Estimates for ideal, clean interfaces

CsS (010) [Immm] on top of TlAgTe (001) [Pnma] was studied in ML-r2SCAN+rVV10, where its work of separation (WoS) equals 0.62 J m⁻².
Within ML-r2SCAN+rVV10, Ni (111) [Fm-3m] on top of Ge (111) [Fd-3m] (remark: this method failed a lab check: work of separation) is found to have a work of separation (WoS) of 2.8 J m⁻².
Within ML-r2SCAN+rVV10, a film of Nb (110) on VSi2 (0001) (remark: this method has passed no lab check, and failed one on pairs that react) is found to have an interfacial cleavage energy of 4.63 J m⁻².
Within ML-r2SCAN+rVV10, MnAs (10-10) [P6_3/mmc] on top of SrTiO3 (110) [Pm-3m] (remark: this method failed a lab check: work of separation) is found to have a work of separation (WoS) of 1.22 J m⁻².
MgAu (110) [Pm-3m] on top of CdS (110) [F-43m] was studied in ML-r2SCAN+rVV10 (remark: this method failed a lab check: work of separation), where its work of separation (WoS) equals 0.99 J m⁻².
Within ML-r2SCAN+rVV10, C (100) [Fd-3m] on top of Li2Se (111) [Fm-3m] is found to have a work of separation (WoS) of 0.72 J m⁻².
Within ML-r2SCAN+rVV10, V3Sn (110) [Pm-3n] on top of SiO2 (10-10) [P3_221] (remark: this method failed a lab check: work of separation) is found to have a work of separation (WoS) of 3.35 J m⁻².
Mg (10-10) [P6_3/mmc] on top of Ti8C5 (0001) [R-3m] was studied in ML-r2SCAN+rVV10, where its work of separation (WoS) equals 3.02 J m⁻².